A fitted model's guesses (not simulated directly):

Calculations on Si3Ge12PbO24 in P21/m, No. 11 with ML-DFT (r2SCAN) yield a predicted dE_g^dir/d ln V of 1.11 eV.
Calculations on (N2H6)(Ga2O2N8) in P-1, No. 2 with ML-r2SCAN+rVV10 yield a predicted dE_g^dir/d ln V of 0.64 eV.
Calculations on Sr3In2P4 in C2/c, No. 15 with ML-r2SCAN+rVV10 yield a predicted dE_g^dir/d ln V of -0.35 eV.
Calculations on Cu2ZnF5 in P21/c with ML-r2SCAN+U yield a predicted dE_g^dir/d ln V of 0.24 eV.
With ML-r2SCAN+rVV10, we obtain for Er3O2S3 in I4/mmm, No. 139 (remark: 4f levels left out) a predicted dE_g^dir/d ln V of 2.23 eV.
Calculations on BaZnP2O7 in P21/c, No. 14 with ML-DFT (r2SCAN) yield a predicted dE_g^dir/d ln V of -3.19 eV.
Calculations on C20H32Ag2N6O6Mn2 in P-1 with ML-r2SCAN+rVV10 yield a predicted dE_g^dir/d ln V of 1.51 eV.
Calculations on La2SnGeP7 in P2/c, No. 13 with ML-DFT (r2SCAN) yield a predicted dE_g^dir/d ln V of 0.30 eV.
With ML-r2SCAN+U, we obtain for KCa7YCu7F32 in P2, No. 3 a predicted dE_g^dir/d ln V of 0.71 eV.
With ML-DFT (r2SCAN), we obtain for Fe2SeO3 in P21, No. 4 a predicted dE_g^dir/d ln V of 1.34 eV.
Calculations on Ba2SrRe6O24 in P-1, No. 2 with ML-r2SCAN+U+rVV10 yield a predicted dE_g^dir/d ln V of 0.57 eV.
With ML-DFT (r2SCAN), we obtain for KHoSnS4 in P-1, No. 2 (remark: 4f levels left out) a predicted dE_g^dir/d ln V of 0.73 eV.